Cs₂NaRhH₆ (cesium sodium rhodium hydride) (space group C2); ML-r2SCAN and r2SCAN+rVV10; static dielectric constant κ: 6.9
AsSe (space group I4/m); ML-r²SCAN; static dielectric constant κ: 7.6
Bi₄Sb₂Se₁₅ (space group Cm); ML-r2SCAN and r2SCAN+rVV10; static dielectric constant κ: 42.8
Sr₂Au₂S₂O₁₁ (space group Fmm2); ML-r2SCANh; static dielectric constant κ: 6.8
FeAsTe (space group P2₁/c); ML-r²SCAN; static dielectric constant κ: 32.7
NaSbSrWO₆ (space group P2₁); ML-r2SCAN+U and HSE06; static dielectric constant κ: 21.9
YAgS2 (space group P-421m); ML-r2SCAN and r2SCAN+rVV10; static dielectric constant κ: 15.7
Mn₃V₂MoO₁₁ (manganese vanadium molybdenum oxide) (space group I4/m); ML-HSE06; static dielectric constant κ: 21.9
Hg3TiO5 (space group P21); ML-r2SCANh; static dielectric constant κ: 13.0
La₄Ti₃O₁₂ (lanthanum titanium oxide) (space group R3̄); ML-HSE06; static dielectric constant κ: 56.9
ScTaO4 (space group Cmc21); ML-r²SCAN; static dielectric constant κ: 29.4
Yb₄Ge₃H₂₈C₉O₃₂ (space group P1̄); ML-r2SCAN and HSE06; static dielectric constant κ: 6.23
Sb3AsS6 (space group Pmc21); ML-r2SCAN and r2SCAN+rVV10; static dielectric constant κ: 81
CdHfN2 (space group P4mm); ML-r²SCAN; static dielectric constant κ: 21.1
Y₃B₂H₂IO₈ (space group P2₁/m); ML-r²SCAN; static dielectric constant κ: 12.0
Ba4SiP4 (space group P-43n); ML-HSEsol; static dielectric constant κ: 17.1
NbCoSn half-Heusler; ML-r²SCAN; static dielectric constant κ: 35.5
LiLaO₂ (lithium lanthanum oxide) (space group R3̄m); ML-r2SCANh; static dielectric constant κ: 19.0
Li5AlCl8 (space group Cmmm); ML-r²SCAN; static dielectric constant κ: 9.8
Y₂ZnSe₄ (yttrium zinc selenide) (space group P1̄); ML-r2SCANh; static dielectric constant κ: 13.2
RbLiO (rubidium lithium oxide) (space group Pnma); ML-r²SCAN; static dielectric constant κ: 9.5
BaV₃(PO₄)₃ (space group Imma); ML-r2SCAN+U and HSE06; static dielectric constant κ: 8.2
Ca₂ZnHfS₅ (calcium zinc hafnium sulfide) (space group R3); ML-r²SCAN; static dielectric constant κ: 23.0
RbAgS (rubidium silver sulfide) (space group Cmcm); ML-r2SCAN and r2SCAN+rVV10; static dielectric constant κ: 6.6